Output of a DFT surrogate for real and hypothetical materials (not calculations)

BaMgAu2Zn2 (P-3m1), (10-11) surface | ML-r2SCAN meta-GGA | r²SCAN adsorption energy of H: -0.16 eV
monoclinic CaO4Pd4 (001) (C2/m) | ML-RPBE | O adsorption energy (RPBE): 1.86 eV
Ba3CaAu4 (P4/mmm), (103) surface | an ML model of the study of adsorption in HSE06 (starting from r2SCAN+rVV10's structures) | HSE06 adsorption energy of H: -0.28 eV
tetragonal BaSrBi2O7 (112) (I-4m2) | ML-r2SCAN meta-GGA | r2SCAN-calculated adsorption energy E_ads for CO: -1.27 eV